Machine-learning estimates, not calculations

Within ML-estimated HSE06, substitutional N on the O site directly beside interstitial Cr in HfO2 in Pca21 is found to have a binding energy (positive if they attract) (N_O(+3) + Cr_i(+3) → N_O–Cr_i(+6)) of -0.9 eV.